Surrogate-model predictions

crystal	symmetry	case	functional	result
ZnS	F-43m	Re migration by the vacancy mechanism, zinc-blende, on Zn's site, paired with a vacancy of Zn, charge 0	ML-HSE06	kinetic barrier to long-range diffusion 1.97 eV
SiC	-	interstitial O in charge state +2, 4H	surrogate r2SCAN	migration barrier 2.94 eV
SnO2	P42/mnm	Cu hopping via vacancies, rutile, on Sn's site, paired with a vacancy of Sn, charge -6	estimated HSE06	migration energy 1.92 eV
LiTaO3	R3c	Au in interstitial configuration with charge +1, rhombohedral	ML-estimated HSE06	hopping barrier for long-range diffusion 1.19 eV
BAs	F-43m	Be_int(+2), zinc-blende	estimated HSE06	diffusion barrier 1.13 eV
zinc-blende CdTe	-	Pt_i carrying total charge +1	ML-r2SCAN	activation energy for migration 0.47 eV
β-Ga2O3	-	Cd(Ga) diffusing via V(Ga) in charge state -4	ML-r2SCAN	migration energy 2.06 eV
ZrO2	-	Ti(i)(+4), tetragonal	estimated HSE06	energy barrier for diffusion (excluding formation) 2.39 eV
YF3	-	interstitial Ge in the -2 charge state, orthorhombic	surrogate r2SCAN	hopping barrier for long-range diffusion 0.95 eV
bulk 2H-WS2	-	Ca(i) [+2]	surrogate r2SCAN	long-range migration barrier 1.46 eV
cuprite Cu2O	-	mobile interstitial K in charge state +1	ML-r2SCAN	rate-limiting migration barrier 0.25 eV
Al2O3	R-3c	interstitial W atom in charge state 0, corundum	estimated r2SCAN	migration barrier 2.56 eV
Rh	Fm-3m	vanadium migration by the vacancy mechanism, fcc, on Rh's site, paired with a vacancy of Rh	ML-estimated r2SCAN	migration barrier 1.64 eV
Ge	-	W_Ge + V_Ge complex carrying total charge -1, diamond-cubic	surrogate r2SCAN	long-range migration barrier 1.43 eV
ZrSiO4	-	interstitial Pt atoms in charge state +2, zircon-type	ML-estimated HSE06	migration barrier 1.09 eV
HfZrO4	-	+2 state of Si on interstitial sites, ordered ferroelectric	ML-estimated r2SCAN	long-range migration barrier 1.75 eV